# Properties predicted by machine learning for materials that may not exist

When antimony at the oxygen position in CaP4O11 (P312) is calculated with ML-r2SCAN with HSE06 band edges (remark: further charges may be stable), the transition level ε(0/−1) measured from the VBM is 4.2 eV.